Surrogate-model predictions

La(001) in contact with N-terminated Ta2N(0001) was studied in ML-predicted r2SCAN+rVV10 (remark: this method has passed no lab check, and failed one on pairs that react), where its work of separation equals 3 J/m².